Ca₂ZrSnS₅ (space group Cmc2₁) was studied in ML-r²SCAN+SOC, where its VB spin splitting equals 0.42 meV.